Output of a DFT surrogate for real and hypothetical materials (not first-principles results)

| Compound | Symmetry | Theory | Reflectance at 450 nm [%] |
|---|---|---|---|
| Mn₂RhGe | F-43m, no. 216 | ML-DFT-r2SCAN | 46 |
| Zr₆AgZn₅ | Immm, no. 71 | ML-DFT-r2SCAN | 52 |
| Pd₄AuIr | C2/m, no. 12 | ML-DFT-r2SCAN | 67 |
| ScCr3Ru4 | Fm-3m | ML-DFT-r2SCAN | 60 |
| NbV5Fe4 | P4/mmm | ML-DFT-r2SCAN | 54 |
| SbSe2 | Cmcm | ML-r2SCAN+rVV10 | 59 |
| V₃Gd₂N | C2/m, no. 12 | ML-DFT-r2SCAN | 49 |
| BaSc4In5 | P4/mmm | ML-DFT-r2SCAN | 53 |
| Sc6Ru5Se | R-3m | ML-DFT-r2SCAN | 43 |
| Zr₂Ru₃Ge₅ | Ibam, no. 72 | ML-DFT-r2SCAN | 47 |
| InPtAl | Cmcm, no. 63 | ML-DFT-r2SCAN | 51 |
| RuGa₄ | Im-3m, no. 229 | ML-r2SCAN+rVV10 | 48 |
| La6Ge2GaTe3 | C2/m | ML-r2SCAN+rVV10 | 32 |
| BaPd₃Sn | Cmcm, no. 63 | ML-DFT-r2SCAN | 49 |
| Mg₂NiRh | R3m, no. 160 | ML-r2SCAN+rVV10 | 52 |
| La₂RuAgN | P4/mmm, no. 123 | ML-DFT-r2SCAN | 51 |
| Y5GeSe4 | Immm | ML-DFT-r2SCAN | 27 |
| BaYAu4In2 | P-6m2 | ML-DFT-r2SCAN | 43 |
| Y₃TaCu₄ | P4/mmm, no. 123 | ML-DFT-r2SCAN | 38 |
| YSr₂Au | P4/mmm, no. 123 | ML-DFT-r2SCAN | 47 |
| La15Ti9Zn4Ga2 | P4/mmm | ML-DFT-r2SCAN | 60 |
| Hf₂PdAs₃ | P-4m2, no. 115 | ML-DFT-r2SCAN | 44 |
| Ca₇SnGe₂C₂ | Cmmm, no. 65 | ML-DFT-r2SCAN | 40 |
| MgPd₃Te₆ | P-31m, no. 162 | ML-DFT-r2SCAN | 63 |